ML estimates for real and hypothetical materials (not first-principles results).

Li2In2Se3S (C2) by ML-r2SCAN+rVV10 -> estimated electronic band gap 2.18 eV